| Crystal | Space group | Case | Theory | Energy cost of swapping two nearby atoms [eV] |
|---|---|---|---|---|
| moncheite (PtTe₂) | - | Pt–Te exchange defect, charge: 0 | ML-r2SCAN+rVV10 | 2.39 |
| cubic Au₅Cr₈ | I4̄3m | Cr–Au exchange defect, charge: 0 | ML-r2SCAN | 0.89 |
| tetragonal LaPd₂Ge₂ | I4/mmm | Ge–Pd exchange defect, charge: 0 | ML-r2SCAN | 1.24 |
| triclinic ordered Ba₂Sr₀.₇₅Ca₀.₂₅TeO₆ | P1̄ | Ca–Ba exchange defect, charge: 0 | ML-r2SCAN | 1.10 |